| compound | method | remark | formation energy [eV/atom] |
|---|---|---|---|
| non-crystalline Ge–Si–As–Se (8 at.% Ge, 14 at.% Si, 16 at.% As and 62 at.% Se) | ML-r2SCAN+D3 | a learned potential made the glass | -0.21 |